ML-r²SCAN gives triclinic Cu2SnLi8 (P-1) an estimated band gap of 0.00 eV.

ML-r²SCAN predicts that monoclinic ReSr2LiN4 (P21/m) has an estimated band gap of 2.24 eV.

ML-r²SCAN gives tetragonal In5CrSr (P4/mmm) an estimated band gap of 0.00 eV.

ML-r²SCAN+D4 gives monoclinic Sn2BiAgSe4 (Cm) an estimated band gap of 0.36 eV.

ML-r²SCAN gives UTc2Ni (P4/mmm) an estimated band gap of 0.00 eV.

ML-r²SCAN predicts that trigonal VNi3Te4 (P-3m1) has an estimated band gap of 0.00 eV.

ML-r²SCAN gives monoclinic In4Sr3Ba3O10F4 (C2/c) an estimated band gap of 2.47 eV.

ML-r²SCANh predicts that Na14AgP3O15 (I4/mmm) has an estimated band gap of 3.15 eV.